Estimates, from a fitted model

Columns: ML-estimated enthalpy of formation from the elements [eV/atom]; ML-estimated Debye temperature [K]
CuIr, 0.07 340
Cu3Se4O (No. 215), -0.19 207
Rb2PbI6, -1.00 98.3
CoHf2, -0.35 210
Be2SeO4, -2.14 485
Sr2GeH2O5, -2.35 378
TaI5 (No. 14), -0.48 99.3
DyFeSe3, -1.23 227
Pt2FeGe, -0.35 219
Li2Si6O13, -3.06 638
Er5Sc24, -0.12 286
Sn5P3, -0.14 255
Er0.6Lu0.4VO4, -3.16 411
RbFeBr4, -1.17 121
ZrSb2I6Cl4, -0.85 125
Rb2NaHfGaH10, -0.32 273
BaSe2F10, -2.37 203
ScCuSe2, -1.27 254
K2ZnO2, -1.60 309
Ba3Al4F18, -4.04 359
ZnHCl (P4/nmm), -0.72 219
K2PdBr4I2, -1.02 128
Sr2Se3 (No. 164), -1.79 221
Hf3As2, -1.02 264